The Al self-interstitial in tetragonal KAlInHgTe4 (I-42d, #122) (defect formation energy minimized over growth conditions) was studied in ML-r²SCAN+rVV10 with HSE06 band edges (remark: further charges may be stable), where its formation energy with Fermi level in mid gap equals 1.74 eV.
Within ML-DFT-r2SCAN, cubic LaN2 (Fm-3m, #225) is found to have a phonon-limited resistivity at 300 K of 32.5 μΩ cm.